ML estimates for known or invented materials (not first-principles results)

Rb3TlSc2Te6 [C2/c], (010) surface by ML-r²SCAN => ionization potential 4.36 eV
AgBiO2 [Pc], (111) surface by ML-r²SCAN => ionization potential 4.85 eV
La2Te3 [Immm, orthorhombic], (0 1 1) surface by ML-r²SCAN+rVV10 => ionization potential 5.52 eV
YIO5 [C2/c, monoclinic], (1 1 -2) surface by ML-r²SCAN+rVV10 => ionization potential 7.11 eV
Mg2SiO4 [Fd-3m], (100) surface by ML-r²SCAN => ionization potential 7.71 eV
In5Tl4NaSe10 [I4/m, tetragonal], (1 0 1) surface by ML-r²SCAN+rVV10 => ionization potential 5.19 eV
TeSeO4 [Pmc21, orthorhombic], (2 1 1) surface by ML-r²SCAN+rVV10 => ionization potential 7.05 eV
MoNiO4 [P2/c, monoclinic], (0 1 0) surface by ML-r²SCAN+U => ionization potential 6.86 eV
Sr10As2Te7 [P-1, triclinic], (0 1 0) surface by ML-r²SCAN => ionization potential 3.89 eV
Ta4Ge3O16 [Pba2, orthorhombic], (0 1 0) surface by ML-r²SCAN+rVV10 => ionization potential 7.90 eV
ScKSe2 [P63/mmc, hexagonal], (0001) surface by ML-r²SCAN => ionization potential 1.56 eV
CdSrI4 [I41/a, tetragonal], (1 1 0) surface by ML-r²SCAN => ionization potential 6.65 eV
Bi2Se2Te [Pnma, orthorhombic], (1 0 1) surface by ML-r²SCAN+rVV10 => ionization potential 5.45 eV
Nb2O5 [C2/m, monoclinic], (0 0 1) surface by ML-r²SCAN => ionization potential 8.56 eV
ordered In0.2Ga0.8Sb [I-4, tetragonal], (1 2 0) surface by ML-r²SCAN => ionization potential 4.68 eV
InScMnS4 [P-1, triclinic], (1 1 1) surface by ML-r²SCAN => ionization potential 5.54 eV
Be3ZnCd4S8 [C2, monoclinic], (0 0 1) surface by ML-r²SCAN+rVV10 => ionization potential 6.22 eV
NaTl(SeO4)2 [C2/m], (110) surface by ML-r²SCAN => ionization potential 8.41 eV
CaSiAsP [I212121, orthorhombic], (0 1 0) surface by ML-r²SCAN+rVV10 => ionization potential 4.72 eV
MoK2O3 [P-3, trigonal], (10-10) surface by ML-r²SCAN => ionization potential 2.07 eV
Y3Ce2Ac3Na8S16 [P21/c, monoclinic], (1 1 -1) surface by ML-r²SCAN+rVV10 => ionization potential 2.98 eV
InCdSbTe [R3m, rhombohedral], (11-20) surface by ML-r²SCAN+rVV10 => ionization potential 5.11 eV
AlY3S6 [Pnnm, orthorhombic], (1 0 0) surface by ML-r²SCAN => ionization potential 6.04 eV
Mo3TaO6 [R-3, rhombohedral], (10-11) surface by ML-r²SCAN => ionization potential 4.71 eV